Machine-learning estimates, not calculations

{"formula": "bixbyite In2O3", "case": "S on the O site next to Ti at an In site", "xc": "estimated HSE06", "stabilization energy of the pair in S_O(0) + Ti_In(+1) → S_O–Ti_In(+1) [eV]": 0.05}
{"formula": "hexagonal La2O3", "sg": "P-3m1", "case": "fluorine substituting for oxygen paired with an indium atom occupying a lanthanum site", "xc": "estimated HSE06", "binding energy (positive if they attract) (between neutral defects) [eV]": 0.51}
{"formula": "ZB InP", "case": "As on P's site next to La on In's site", "xc": "ML-estimated HSE06", "binding energy of the pair in charge state 0 [eV]": -0.04}
{"formula": "AlAs", "case": "interstitial He [0], zinc-blende", "xc": "surrogate r2SCAN", "migration energy [eV]": 0.85}